# Estimates from a network trained on simulations for materials that may not exist (not first-principles results)

In<sub>x</sub>Ga<sub>1−x</sub>As (x = 0.75)/InAs<sub>1−x</sub>P<sub>x</sub> (x = 0.4375) grown on InP(110)
functional: ML-HSE06+SOC
remark: this method failed a lab check
barrier height for electrons going from In<sub>0.75</sub>Ga<sub>0.25</sub>As to InAs<sub>0.5625</sub>P<sub>0.4375</sub>: 0.2 eV

amorphous HfO<sub>2</sub>–TeO<sub>2</sub>–Bi<sub>2</sub>O<sub>3</sub> (43.3 mol% HfO<sub>2</sub>, 39.8 mol% TeO<sub>2</sub>, 17 mol% Bi<sub>2</sub>O<sub>3</sub>)
functional: ML-r²SCAN+rVV10
remark: a learned potential made the glass
energy of formation ΔE<sub>f</sub>: -2.2 eV/atom